# Output of a DFT surrogate (not calculations)

According to an ML model of a dielectric-dependent hybrid + spin-orbit coupling, the interface of NaTaO3 with La0.5Y0.5ScO3 grown on SrTiO3(001) (remark: this method failed a lab check) has a valence band lineup (NaTaO3 measured from La0.5Y0.5ScO3) of -0.34 eV.
At the ML model of a dielectric-dependent hybrid + spin-orbit coupling level, the interface of Ba0.5Pb0.5TiO3 with Y0.5Bi0.5Al0.25Sc0.75O3 grown on KTaO3(001) (remark: this method failed a lab check) shows a valence band lineup (Ba0.5Pb0.5TiO3 measured from Y0.5Bi0.5Al0.25Sc0.75O3) of -0.13 eV.
At the ML model of a dielectric-dependent hybrid + spin-orbit coupling level, the interface of β-Al0.25In0.5Ga1.25O3 with β-AlIn0.5Ga0.5O3 grown on β-Al0.25In0.25Ga1.5O3(010) (remark: this method failed a lab check) shows a valence band lineup (β-Al0.25In0.5Ga1.25O3 measured from β-AlIn0.5Ga0.5O3) of 0.19 eV.
According to an ML model of a dielectric-dependent hybrid + spin-orbit coupling, the interface of BaHf0.5Sn0.5O3 with KTaO3 grown on La0.5Y0.5Ga0.25Sc0.75O3(001) (remark: this method failed a lab check) has a valence band lineup (BaHf0.5Sn0.5O3 measured from KTaO3) of -0.21 eV.
At the ML model of a dielectric-dependent hybrid + spin-orbit coupling level, the interface of Ba0.5Sr0.5HfO3 with SrSn0.25Ti0.75O3 grown on SrTiO3(001) (remark: this method failed a lab check) shows a valence band lineup (Ba0.5Sr0.5HfO3 measured from SrSn0.25Ti0.75O3) of -0.33 eV.
At the ML model of a dielectric-dependent hybrid + spin-orbit coupling level, the interface of KTa0.75Nb0.25O3 with Sr0.5Pb0.5SnO3 grown on PrScO3(001) (remark: this method failed a lab check) shows a valence band lineup (KTa0.75Nb0.25O3 measured from Sr0.5Pb0.5SnO3) of -0.46 eV.
At the ML model of a dielectric-dependent hybrid + spin-orbit coupling level, the interface of β-Al0.25In0.25Ga1.5O3 with β-Al1.25Ga0.75O3 grown on β-Al0.5Ga1.5O3(001) (remark: this method failed a lab check) shows a valence band lineup (β-Al0.25In0.25Ga1.5O3 measured from β-Al1.25Ga0.75O3) of 0.25 eV.
According to an ML model of a dielectric-dependent hybrid + spin-orbit coupling, the interface of β-Al1.5In0.5O3 with β-Ga2O3 grown on β-Al0.75Ga1.25O3(−201) (remark: this method failed a lab check) has a valence band lineup (β-Al1.5In0.5O3 measured from β-Ga2O3) of 0.01 eV.
At the ML model of a dielectric-dependent hybrid + spin-orbit coupling level, Ba0.5Sr0.5TiO3/SrZr0.25Ti0.75O3 on PbTiO3(001) (remark: this method failed a lab check) shows a valence band lineup (Ba0.5Sr0.5TiO3 measured from SrZr0.25Ti0.75O3) of 0.36 eV.
At the ML model of a dielectric-dependent hybrid + spin-orbit coupling level, the interface of Ca0.5Pb0.5GeO3 with La0.5Y0.5Al0.75Ga0.25O3 grown on LaGa0.5Sc0.5O3(001) (remark: this method failed a lab check) shows a valence band lineup (Ca0.5Pb0.5GeO3 measured from La0.5Y0.5Al0.75Ga0.25O3) of 0.97 eV.
At the ML model of a dielectric-dependent hybrid + spin-orbit coupling level, the interface of PbTiO3 with PbSnO3 grown on PrScO3(001) (remark: this method failed a lab check) shows a valence band lineup (PbTiO3 measured from PbSnO3) of 0.55 eV.
At the ML model of a dielectric-dependent hybrid + spin-orbit coupling level, LaScO3/LaScO3 on BaSnO3(001) (remark: this method failed a lab check) shows a valence band lineup (first layer measured from the second layer) of -0.01 eV.
At the ML model of a dielectric-dependent hybrid + spin-orbit coupling level, the interface of BaZrO3 with YLuO3 grown on SrTiO3(001) (remark: this method failed a lab check) shows a valence band lineup (BaZrO3 measured from YLuO3) of -0.85 eV.
At the ML model of a dielectric-dependent hybrid + spin-orbit coupling level, the interface of La0.5Bi0.5Al0.75Sc0.25O3 with NaTa0.5Sb0.5O3 grown on SrTiO3(001) (remark: this method failed a lab check) shows a valence band lineup (La0.5Bi0.5Al0.75Sc0.25O3 measured from NaTa0.5Sb0.5O3) of 0.87 eV.
At the ML model of a dielectric-dependent hybrid + spin-orbit coupling level, the interface of NaTaO3 with AgTa0.25Nb0.75O3 grown on Y0.5Bi0.5Ga0.25Lu0.75O3(001) (remark: this method failed a lab check) shows a valence band lineup (NaTaO3 measured from AgTa0.25Nb0.75O3) of -0.76 eV.
At the ML model of a dielectric-dependent hybrid + spin-orbit coupling level, the interface of BaSn0.25Ti0.75O3 with PbSnO3 grown on KTa0.25Nb0.75O3(001) (remark: this method failed a lab check) shows a valence band lineup (BaSn0.25Ti0.75O3 measured from PbSnO3) of -0.56 eV.